Machine-learning estimates, not calculations

## zinc telluride, Na–vacancy complex (Na$_\text{Zn}$–v$_\text{Te}$)
ML-HSE06 results
remark: shallow levels aren't counted
E(+/−) - E$_{VBM}$: 1.29 eV

## α-aluminum oxide, Mo–Mn complex (Mo$_\text{Al}$–Mn$_\text{i}$)
surrogate HSE06 results
remark: shallow levels aren't counted
E(−/2−) - E$_{VBM}$: 7.3 eV

## alpha-quartz SiO2 in P3221, Nb on Si's site next to interstitial Cu
surrogate HSE06 results
remark: shallow levels aren't counted
E(3+/2+) - E$_{VBM}$: 0.78 eV

## tetragonal STO, vacancy–Fe complex (v$_\text{Ti}$–Fe$_\text{i}$)
surrogate HSE06 results
remark: shallow levels aren't counted
E(2+/−) - E$_{VBM}$: 1.11 eV

## beta-gallium(III) oxide in C2/m, F–Si complex (F$_\text{O}$–Si$_\text{O}$)
ML-estimated HSE06 results
remark: shallow levels aren't counted
E(3+/+) - E$_{VBM}$: 2.13 eV

## gallium nitride, Ca–Te complex (Ca$_\text{Ga}$–Te$_\text{N}$)
surrogate HSE06 results
remark: shallow levels aren't counted
E(3+/2+) - E$_{VBM}$: 0.35 eV

## aluminum nitride, Mg–Sc complex (Mg$_\text{Al}$–Sc$_\text{Al}$)
estimated HSE06 results
remark: shallow levels aren't counted
E(0/−) - E$_{VBM}$: 0.72 eV

## IGZO in P2/m, Ag–Ga complex (Ag$_\text{In}$–Ga$_\text{Zn}$), ordered alloy phase
surrogate HSE06 results
remark: shallow levels aren't counted
E(0/−) - E$_{VBM}$: 1.1 eV

## rutile GeO2 in P42/mnm, Zr on Ge's site next to interstitial C
ML-predicted HSE06 results
remark: shallow levels aren't counted
E(2+/+) - E$_{VBM}$: 2.1 eV

## BN in F-43m, Be on B's site next to interstitial Mn
ML-HSE06 results
remark: shallow levels aren't counted
E(2+/+) - E$_{VBM}$: 1.44 eV

## c-indium(III) oxide, S–S complex (S$_\text{O}$–S$_\text{O}$)
ML-predicted HSE06 results
remark: shallow levels aren't counted
E(2+/0) - E$_{VBM}$: 1.95 eV

## rhombohedral LaAlO3 in R-3c, F on O's site next to Zn on Al's site
ML-HSE06 results
remark: shallow levels aren't counted
E(+/0) - E$_{VBM}$: 0.49 eV

## gallium arsenide, W–vacancy complex (W$_\text{Ga}$–v$_\text{Ga}$)
estimated HSE06 results
remark: shallow levels aren't counted
E(0/−) - E$_{VBM}$: 0.78 eV

## alpha-beryllium oxide, F–Te complex (F$_\text{O}$–Te$_\text{O}$)
surrogate HSE06 results
remark: shallow levels aren't counted
E(2+/+) - E$_{VBM}$: 1.51 eV

## indium phosphide, As–Si complex (As$_\text{In}$–Si$_\text{In}$)
surrogate HSE06 results
remark: shallow levels aren't counted
E(2+/+) - E$_{VBM}$: 0.54 eV

## hexagonal lanthana, Zn–O complex (Zn$_\text{La}$–O$_\text{i}$)
ML-estimated HSE06 results
remark: shallow levels aren't counted
E(−/3−) - E$_{VBM}$: 2.27 eV

## monoclinic hafnia, Si–Co complex (Si$_\text{Hf}$–Co$_\text{i}$)
estimated HSE06 results
remark: shallow levels aren't counted
E(0/−) - E$_{VBM}$: 4.57 eV

## cubic scandia, Ge–N complex (Ge$_\text{Sc}$–N$_\text{i}$)
surrogate HSE06 results
remark: shallow levels aren't counted
E(3+/2+) - E$_{VBM}$: 1.51 eV

## 4H-SiC in P63mc, Ag on C's site next to Sc on C's site
estimated HSE06 results
remark: shallow levels aren't counted
E(2+/+) - E$_{VBM}$: 0.62 eV

## rutile tin dioxide, Ta–Fe complex (Ta$_\text{Sn}$–Fe$_\text{i}$)
ML-estimated HSE06 results
remark: shallow levels aren't counted
E(3+/2+) - E$_{VBM}$: 1.58 eV

## anatase TiO2 in I41/amd, Ge on Ti's site next to N on O's site
surrogate HSE06 results
remark: shallow levels aren't counted
E(7+/5+) - E$_{VBM}$: 1.3 eV

## HfZrO4 in Pc, Ca on Hf's site next to Si on Zr's site, an ordered alloy
estimated HSE06 results
remark: shallow levels aren't counted
E(0/2−) - E$_{VBM}$: 1.46 eV

## molybdenite (molybdenum disulphide) in P6$_3$/mmc, C–Mn complex (C$_\text{Mo}$–Mn$_\text{Mo}$)
ML-estimated HSE06 results
remark: shallow levels aren't counted
E(+/0) - E$_{VBM}$: 0.05 eV

## m-zirconium dioxide, Al–Cl complex (Al$_\text{Zr}$–Cl$_\text{i}$)
ML-estimated HSE06 results
remark: shallow levels aren't counted
E(−/2−) - E$_{VBM}$: 3.97 eV